None of the values below was calculated or measured; each is a machine-learned estimate of what the named method would yield. Some random noise has been added.

ML-estimated r2SCAN predicts the segregation energy per dopant atom for one Ni atom in an interstitial position placed at the amorphous Dy0.9Si0.1O1.55-on-SiGe(001) interface (remark: an idealized interface; a learned potential made the glass) to be -0.5 eV.
This section concerns C on a host lattice site where Cu meets Si(110) (remark: an idealized interface), whose bulk-to-interface segregation energy in ML-estimated r2SCAN is -0.4 eV.
If you need the interfacial segregation energy (energy at the preferred interface site, taking the semiconductor interior as zero) for one Pt atom in an interstitial position at the interface of ZrOs on Si(001) (remark: an idealized interface), ML-estimated r2SCAN gives -2.9 eV.
Method: ML-estimated r2SCAN; property: bulk-to-interface transfer energy (dopant energy at the best interface site minus that in the semiconductor); structure: Al at an interstitial site placed at the TaPt3-on-Si(110) interface (remark: an idealized interface); value: -3.5 eV.
ML-estimated r2SCAN | the Sc_i defect at the ZrPt3 (relaxed from COD 1522858)/Si(111) interface (remark: an idealized interface) | interfacial segregation energy (energy at the preferred interface site, taking the semiconductor interior as zero) | -2.3 eV
As for Pd at an interstitial site at the interface of Zn on Si(001) (remark: an idealized interface), the dopant segregation energy with ML-estimated r2SCAN comes out at -1.8 eV.
The ML-estimated r2SCAN result for the segregation energy (energy change on moving the dopant from inside the semiconductor to its most stable interface site) of one Mn atom in an interstitial position sitting between the TiSi2 film and the SiGe(110) surface (remark: an idealized interface) is about -2.3 eV.
Density functional theory with ML-estimated r2SCAN puts the interface segregation energy (referenced to the dopant inside the semiconductor, negative if the best interface site attracts it) for Ga on a host lattice site at the buried interface of TaN (rock salt)-covered SiGe(110) (remark: an idealized interface) at about -0.1 eV.
For reference, the ML-estimated r2SCAN solute segregation energy (energy with the dopant at its preferred interface site less that with it in the semiconductor) for Te substituting for Ge at the buried interface of Y3Si5-covered Ge(001) (remark: an idealized interface) is about -4.4 eV.
For Te occupying one Si site at the interface that SiGe3(001) forms with amorphous SiO2 (remark: an idealized interface; a learned potential made the glass), the ML-estimated r2SCAN bulk-to-interface transfer energy (dopant energy at the best interface site minus that in the semiconductor) is -1.1 eV.
Modelling a single H interstitial at the buried interface of Y2Au-covered SiGe(110) (remark: an idealized interface) with ML-estimated r2SCAN, one finds that the dopant segregation energy (positive if the dopant prefers the semiconductor interior to every interface site) is -2.16 eV.
Estimated interface segregation energy (referenced to the dopant inside the semiconductor, negative if the best interface site attracts it) for substitutional Sb on the Si site at an interface site in the ZrGe2 (C49)/SiGe(110) stack (remark: an idealized interface) (ML-estimated r2SCAN): about -1.1 eV.
The entry for the Pt/Si(110) heterointerface hosting interstitial Cr (remark: an idealized interface) records the ML-estimated r2SCAN dopant segregation energy (best interface site relative to the semiconductor interior, negative if the interface is preferred) as -1.8 eV.
If you need the segregation energy per atom (most stable interface position minus a position inside the semiconductor) for the P-on-Si substitution at the TaSn2/SiGe(001) interface (remark: an idealized interface), ML-estimated r2SCAN gives -0.9 eV.
The ML-estimated r2SCAN data give the energy of segregation (dopant at the optimal interface site minus dopant in the semiconductor) for the Cu interstitial at the interface that Ge(001) forms with Rh (fcc) (remark: an idealized interface) as -1.93 eV.
